These calculated values have been blurred a little, so none is exact

* wurtzite gallium(III) nitride [P63mc], N self-interstitial neighboring a substitutional B impurity at the Ga site: approximate HSE pair binding energy (B_Ga⁰ + N_i⁺¹ ⇌ (B_Ga–N_i)⁺¹, positive means attraction) 1.32 eV
* diamond cubic silicon [Fd-3m], C in an interstitial position neighboring a substitutional Ge atom: approximate HSE pair binding energy (Ge_Si⁰ + C_i⁻¹ ⇌ (Ge_Si–C_i)⁻¹, positive means attraction) 0.23 eV
* α-Al2O3 [R-3c], Hf on Al's site next to interstitial O: approximate HSE pair binding energy (Hf_Al⁺¹ + O_i⁰ ⇌ (Hf_Al–O_i)⁺¹, positive means attraction) 0.65 eV
* monoclinic zirconium oxide [P21/c], substitutional Mg impurity at the Zr site neighboring a substitutional Mg impurity at the Zr site: approximate HSE pair binding energy (n-type limit, EF = Ec, positive means attraction) -0.54 eV